# Machine-learning estimates

Compound, Symmetry, System, Method, Remark, Formation energy with Fermi level in mid gap [eV]
BaZn2P2O8, P21/c, "H_i defect, under the most favorable growth conditions for the defect", ML-r²SCAN with HSE06 band edges, further charges may be stable, 1.0